# A fitted model's guesses for known or invented materials (not simulated directly)

ML-r2SCAN+U run on MnV(SbO4)2F2 (P-1) (remark: without LO-TO splitting) finished: highest-frequency Γ mode without LO–TO splitting = 890 cm-1
ML-r2SCANh run on InGeTaO6 (P312) (remark: without LO-TO splitting) finished: highest-frequency Γ mode without LO–TO splitting = 781 cm-1
ML-r²SCAN run on K5Ac3TiO10 (C2) (remark: without LO-TO splitting) finished: highest-frequency Γ mode without LO–TO splitting = 689 cm-1
ML-r2SCAN+rVV10 run on Sr2Sn3Se5S (Cm) (remark: without LO-TO splitting) finished: highest-frequency Γ mode without LO–TO splitting = 279 cm-1
ML-r²SCAN run on CdMnCrS4 (Imma) (remark: without LO-TO splitting) finished: highest-frequency Γ mode without LO–TO splitting = 363 cm-1
ML-r²SCAN run on Sr3BiO5 (P21/c) (remark: without LO-TO splitting) finished: highest-frequency Γ mode without LO–TO splitting = 554 cm-1
ML-r2SCAN+rVV10 run on AgAlSnSe4 (I-4) (remark: without LO-TO splitting) finished: highest-frequency Γ mode without LO–TO splitting = 361 cm-1
ML-r²SCAN run on Ni(OH)Cl (Pnma) (remark: without LO-TO splitting) finished: highest-frequency Γ mode without LO–TO splitting = 3528 cm-1